Estimated by a model fitted to DFT

{"formula": "Pt(111)/In2O3(110) (bixbyite structure) interface", "xc": "ML-estimated r2SCAN+rVV10", "remark": "this method failed a lab check: a work of adhesion's change between two substrates", "work of separation [J m⁻²]": 1.6}
{"formula": "hexagonal Hf3Al3C5(0001) deposited on trigonal HfSe2(0001)", "xc": "ML-estimated r2SCAN+rVV10", "remark": "this method failed a lab check: work of separation", "work of separation [J m⁻²]": 1.3}